Machine-learning estimates for known or invented materials (not simulated directly)

Task: estimate the ML-r²SCAN+rVV10 result for C6H8NO3Sn (space group P2_1).
Answer: m_h* 6.2 m_e

Q: What does ML-r²SCAN give for Cs2KIrF6 (space group Fm-3m)?
A: The formation energy per atom is -2.56 eV/atom.